Surrogate-model predictions

CsH(100) on top of MgO(100) by ML-predicted r²SCAN+rVV10 -> work of interfacial separation 0.28 J/m^2
NiB(010) on top of LiNbO3(11-20) by ML-predicted r²SCAN+rVV10 (remark: this method failed a lab check: work of separation) -> work of interfacial separation 0.97 J/m^2